Estimates, from a fitted model

Columns: ML-estimated electron affinity [eV]; ML-estimated bulk modulus [GPa]; ML-estimated formation enthalpy [eV/atom]
Cd0.87Ni0.13O: 4.52 144 -1.3
K2Rb2PtBr6: 2.99 12.9 -1.5
CsK2P: 0.87 17.7 -0.40
CdHg4Ge6S6Br4N6: 4.00 37.5 -0.30
C0.95Ga0.05H6NSnCl3: 3.67 11.8 -0.53
K2Se0.92O0.08: 1.28 19.4 -1.3
Ba3SiSe5: 1.98 35.9 -1.8
SiH6CI3N: 2.98 10.0 -0.37
calcium phosphide: 2.43 48.4 -1.3
In3GaSb4: 4.32 48.8 -0.15
Zn0.94Sn1.06N2: 4.75 135 -0.15
Ag3Sb0.81Sn0.19S4: 4.53 38.9 -0.19
Cs2Bi2Ge3Se10: 3.54 18.4 -0.57
K2BaSiSe4 (P31): 2.10 23.3 -1.5
OP0.03V0.12: 5.34 15.5 -0.9
BaCdTeSe: 3.26 36.0 -1.4
CaCo2O3: 2.13 116 -1.9
Sr2I7Au: 4.09 16.1 -1.1
PtC4I2N4Cl2 (P21/c, #14): 3.62 10.3 0.17
Ba4HfP4: 2.15 40.5 -1.3
Er3Mg0.5Si0.92Hf0.08S7: 3.60 75 -1.9
Sn2SbS1.7Se0.3I3: 3.99 20.3 -0.40
Cr3IF10: 5.28 34.4 -2.6